Estimated by a model fitted to DFT

estimated HSE06 predicts that interstitial Fe atoms with charge 0 in monoclinic HfO2 has a rate-limiting migration barrier of 2.36 eV.

surrogate HSE06 predicts that Ga on Zr's site next to interstitial Li in monoclinic ZrO2 in P21/c has a binding energy for E_F pinned at the host's own trapped hole's level of 0.38 eV.

surrogate HSE06 predicts that a complex of Ti on the Al site and a Cr interstitial in α-Al2O3 has an energy released by the reaction Ti_Al(+1) + Cr_i(+1) → Ti_Al–Cr_i(+2) of -0.03 eV.

estimated HSE06 gives a vacancy on the Ga sublattice with the La_Ga substitutional defect as its nearest neighbour in wurtzite GaN a binding energy (positive if they attract) (La_Ga(0) + v_Ga(0) → La_Ga–v_Ga(0)) of 1.31 eV.